Estimated by a model fitted to DFT

Crystal; Functional; Remark; Work of separation [J/m²]
hexagonal MgB2(10-10)/monoclinic Y2GeO5(20-1) interface; ML-predicted r2SCAN+rVV10; this method failed a lab check: work of separation; 2.4
palmierite-type Ba3V2O8(0001)/rhombohedral Ba3As2O8(0001) interface; ML-predicted r2SCAN+rVV10; -; 1.4
tetragonal TaRu(110)/orthorhombic BaAu2P4(001) interface; ML-predicted r2SCAN+rVV10; this method failed a lab check: work of separation; 3.4
tetragonal Mo2B(101)/cubic C(111) interface; ML-predicted r2SCAN+rVV10; this method failed a lab check: work of separation; 5.8
orthorhombic PtSi(011)/rhombohedral Al4C3(0001) interface; ML-predicted r2SCAN+rVV10; this method failed a lab check: work of separation; 1.8
cubic SrPd2(100)/tetragonal Cr5B3(101) interface; ML-predicted r2SCAN+rVV10; -; 3.2
Pm-3m CuAu3(110) on P63/mmc Ru(0001); ML-predicted r2SCAN+rVV10; -; 3.2
tetragonal WSi2(110)/tetragonal SrWO4(112) interface; ML-predicted r2SCAN+rVV10; this method failed a lab check: work of separation; 1
tetragonal MnPd(001)/hexagonal ZrB2(11-20) interface; ML-predicted r2SCAN+rVV10; -; 4
hexagonal Ti(0001)/corundum-type Mg4Nb2O9(0001) interface; ML-predicted r2SCAN+rVV10; this method failed a lab check: work of separation; 2.8
Rh(111)/WB(112) (α-MoB structure) interface; ML-predicted r2SCAN+rVV10; this method has passed no lab check, and failed one on pairs that react; 4.8
trigonal BaMg2Bi2(10-11)/tetragonal BaTe2(100) interface; ML-predicted r2SCAN+rVV10; -; 0.5
hexagonal Mg(0001)/monoclinic YTaO4(001) interface; ML-predicted r2SCAN+rVV10; this method failed a lab check: work of separation; 0.9
I4/mmm Ca4As2O(001) on Pa-3 RuTe2(100); ML-predicted r2SCAN+rVV10; -; 0.6
cubic FeNi3(111)/cubic ScSb(100) interface; ML-predicted r2SCAN+rVV10; -; 2.6
hexagonal Zr(0001)/cubic Ir(100) interface; ML-predicted r2SCAN+rVV10; -; 6.7